Rough figures, taken from calculations and perturbed at random

approximate HSE gives the Lu(Hf)-S(O) associate in monoclinic HfO₂ (space group P2₁/c) (remark: Lu_Hf–S_O(+7) may not be converged; the host may rearrange around Lu_Hf–S_O(+5); Lu_Hf–S_O(+5) may not be converged; a level of Lu_Hf–S_O may be missing) a transition level below conduction band (+7/+5) of 5.48 eV.